Estimates, from a fitted model

Columns: ML-estimated volume per atom [Å³]; ML-estimated Debye temperature θ_D [K]; ML-estimated thermal conductivity [W/(cm K)]
CeMg0.7Ga0.3Zn2 (No. 225) = 21, 263, 0.150
F6K2Tl (No. 15) = 15.7, 204, 0.0155
MnSe4SnSr = 28, 194, 0.0097
CoGeHf = 15.1, 351, 0.054
Cl7Ta3 = 23, 194, 0.0286
C2CsFO6Sn2 (No. 194) = 16.8, 238, 0.0118
Re2AlCo = 13.4, 364, 0.154
Tb5Y2B6 = 18.5, 333, 0.147
Cl6Eu5GeO4 = 22, 242, 0.0162
Br2CS4 (No. 33) = 25, 151, 0.0134
Ca2Ge7Mg3Tb6 = 23, 324, 0.069
P4/mmm CS9 = 25, 186, 0.0195
Br10KLa5Te2 (No. 14) = 32, 170, 0.0067
HfBi = 25, 199, 0.095
Lu0.4Tm0.6MnSi (No. 62) = 17.7, 345, 0.0302
HoMn2Ge2 = 17.3, 329, 0.050
Cr2HO10PRb2 = 15.7, 262, 0.0138
B11Cl11H2N = 18.2, 214, 0.0166
GdO6SiSr2 = 13.5, 450, 0.0243
Na8O21Pd9Sn3Ti = 12.2, 370, 0.0306
AgAsFHO4Sn = 13.5, 244, 0.0095
CuH8C6O4 = 9.6, 311, 0.0227
Ag1.2Na0.8H6PtC4N4O3 = 12.9, 224, 0.0105
SmP3H5BrO10 = 12.6, 348, 0.0146
Mo15O19Rb2 (No. 167) = 12.9, 378, 0.0315
Al3LiO21Se8 = 13.6, 346, 0.0204
Ge2Hg3Na2Se8 = 27, 151, 0.0051
Te2Cl = 31, 163, 0.0121
AgIn2Au = 21, 159, 0.55
Rh2Se3 = 17.8, 302, 0.0399
SnH8C5ONCl3 (No. 2) = 13.3, 213, 0.0107
InO6P2Tl = 15.4, 272, 0.0217